Estimates for ideal, clean interfaces

formula & functional & remark & W_sep [J/m²] \\
\hline
copper gallium sulfide (110)/cadmium fluoride (110) & ML-predicted r²SCAN+rVV10 & - & 1.1 \\
YAg(111)/Mo3B2(100) & ML-predicted r²SCAN+rVV10 & - & 3.2 \\
aluminum(001)/tugarinovite-structured molybdenum dioxide (−101) & ML-predicted r²SCAN+rVV10 & this method has passed no lab check, and failed one on pairs that react & 2.8 \\
gold(110)/hafnium diboride (11-20) & ML-predicted r²SCAN+rVV10 & - & 3.1 \\
P-3m1 Nd2O2S(0001) on Fmmm Rb2P3(111) & ML-predicted r²SCAN+rVV10 & - & 0.4 \\
4H silicon carbide (10-10)/bismuth dioxide (111) & ML-predicted r²SCAN+rVV10 & - & 4.4 \\
gallium arsenide (100)/indium phosphide (100) & ML-predicted r²SCAN+rVV10 & - & 2.4 \\
niobium gallium carbide (0001)/Hf2N2S(0001) & ML-predicted r²SCAN+rVV10 & this method failed a lab check: work of separation & 3.5 \\
YIr2(100)/sodium magnesium fluoride (010) & ML-predicted r²SCAN+rVV10 & this method failed a lab check: work of separation & 1.3 \\
Ti3O(10-10)/ditellurium pentoxide (001) & ML-predicted r²SCAN+rVV10 & this method failed a lab check: work of separation & 6.2 \\
Ni3Sn4(001)/dinickel silicide (001) & ML-predicted r²SCAN+rVV10 & - & 2.6 \\
silica(101) [P41212]/selenium dioxide (100) & ML-predicted r²SCAN+rVV10 & - & 2.2 \\
F-43m ZnTe(100) on I-4 ZnGa2Te4(100) & ML-predicted r²SCAN+rVV10 & - & 0.6 \\
nickel nitride (0001)/LaPb3(111) & ML-predicted r²SCAN+rVV10 & - & 2.7 \\
tetragonal zirconia(101)/scandium chloride (0001) & ML-predicted r²SCAN+rVV10 & - & 0.3 \\
ZrIr3(100)/TiIr3(110) & ML-predicted r²SCAN+rVV10 & - & 5.7 \\
rhodium(111)/carbon(0001) (graphite type) & ML-predicted r²SCAN+rVV10 & this method failed its lab check & 0.8 \\
LaMg2(110)/cubic hafnium oxide (110) & ML-predicted r²SCAN+rVV10 & this method failed a lab check: work of separation & 2 \\
titanium(0001)/zirconium ditelluride (0001) & ML-predicted r²SCAN+rVV10 & - & 2 \\
Sb2Te2Se(0001)/XeF3(10-1) & ML-predicted r²SCAN+rVV10 & - & 0.2 \\
dititanium nitride (110)/Pd2B(110) & ML-predicted r²SCAN+rVV10 & - & 4.4 \\
Ti3Se4(10-10)/lanthanum dihydride (111) & ML-predicted r²SCAN+rVV10 & - & 1.5 \\
K2Pt(110)/Cu3VS4(100) & ML-predicted r²SCAN+rVV10 & - & 1.1 \\
titanium trialuminide (001)/RbPrSe2(10-14) & ML-predicted r²SCAN+rVV10 & this method failed a lab check: work of separation & 1 \\